Estimates, from a fitted model

Columns: ML-estimated highest phonon frequency [cm⁻¹]; ML-estimated energy of formation [eV/atom]; ML-estimated polycrystalline shear modulus [GPa]; ML-estimated volume per atom [Å^3]; ML-estimated melting point T_m [K]
Cs2KMnC6O6 (P21/c): 1900, -1.18, 14.1, 17.23, 910
NaTe: 190, -0.80, 8.6, 32.0, 820
K2AgYbCl6: 290, -2.08, 9.8, 28.0, 890
Sr4Y2CdSb2O13: 750, -2.86, 67, 14.06, 2200
Ge2K2Mn3S3Te6: 360, -0.65, 10.8, 29.8, 960
GdNiO2 (R-3m): 590, -2.51, 41.8, 13.86, 2000
AlB4Be4: 1000, -0.13, 125, 8.55, 1700
TeO(IO3)2: 860, -0.66, 22.1, 15.44, 750
NiH4SO5 (P21/c): 3100, -1.20, 25.3, 8.99, 740
HoSiCoO5: 1000, -2.89, 76, 11.20, 1900
Mn2Bi2Te5: 160, -0.32, 17.3, 30.3, 1000
H2O2Sr: 3900, -2.01, 19.6, 11.96, 1000
CsVSF4: 750, -2.68, 9.5, 19.15, 700
CsKO: 290, -1.26, 8.5, 26.1, 850
GaHS2: 1700, -0.68, 19.7, 18.84, 850
YSrS3 (yttrium strontium sulfide): 360, -2.23, 29.7, 24.6, 1700
Ni0.62Fe0.38Al2O4 (nickel iron aluminum oxide): 800, -2.88, 96, 9.45, 2000
Li2AlTlF6 (lithium aluminum thallium fluoride): 620, -3.17, 26.1, 12.23, 880
TiZn4H2BrN3: 1700, -0.59, 28.8, 14.06, 1100
NdCo1.71As1.9P0.1 (I4/mmm): 290, -0.83, 56, 16.88, 1600
ClF5: 880, -0.71, 5.1, 14.99, 160
Sr2CaVO6 (strontium calcium vanadium oxide): 830, -3.06, 47.6, 14.34, 1900
InSb0.03As0.97: 220, -0.28, 28.5, 28.0, 1100
Y2Sc4C3N3Cl5: 1300, -1.81, 28.1, 17.35, 1400
Ba3CuP2O9: 1100, -2.89, 32.5, 14.92, 1700
LaCeSe3: 200, -2.22, 29.9, 27.3, 1900
CsK3PrICl6: 250, -2.30, 7.8, 35.0, 940
Sr2ZnH2O2: 1400, -1.77, 41.3, 14.06, 1200
Cs1.8K0.2PtI6 (cesium potassium platinum iodide): 190, -0.92, 6.2, 40.5, 770
Li2ErO4 (lithium erbium oxide): 810, -2.42, 47.4, 10.52, 1300
KPCBrF5: 1300, -2.14, 4.44, 18.33, 380
Ca3Br2O2: 480, -2.98, 27.4, 20.5, 1600